Q: What does ML-r²SCAN give for Mn<sub>6</sub>CdFe<sub>2</sub>Sn<sub>3</sub>S<sub>12</sub> (space group I-4)?
A: The hole mass (in the ab plane) is 6.1 m_e.

Q: What does ML-r²SCAN give for Mn3Al2Cu4Te8 (space group I-42d)?
A: The hole mass (in the ab plane) is 0.85 m_e.

Q: What does ML-r²SCAN give for HgGaIO<sub>6</sub> (space group P-31c)?
A: The hole mass (in the ab plane) is 3.02 m_e.

Task: estimate the ML-r²SCAN result for RbGaSiO<sub>4</sub> (space group P31c).
Answer: hole mass (in the ab plane) 7.1 m_e

Q: What does ML-r²SCAN give for AgLiS (space group P4/nmm)?
A: The hole mass (in the ab plane) is 0.70 m_e.

Task: estimate the ML-r2SCAN+U result for Cs<sub>2</sub>RuOF<sub>5</sub> (space group I4mm).
Answer: hole mass (in the ab plane) 32 m_e

Task: estimate the ML-r²SCAN result for NaTlTeCl3F3 (space group P312).
Answer: hole mass (in the ab plane) 1.72 m_e

Task: estimate the ML-r2SCAN+rVV10 result for NiPd<sub>3</sub>O<sub>8</sub> (space group R-3m).
Answer: hole mass (in the ab plane) 4.0 m_e